These calculated values have been blurred a little, so none is exact

{"compound": "ferroelectric orthorhombic HfO₂", "system": "Mg_Hf-Si_Hf complex", "method": "approximate hybrid DFT (HSE06)", "remark": "the host may rearrange around Mg_Hf–Si_Hf(0)", "(0/−2) thermodynamic transition level above the valence band edge [eV]": 2.14}